AlNiY₂ (P2₁/m), (012) face / ML-RPBE / RPBE adsorption energy of N -1.84 eV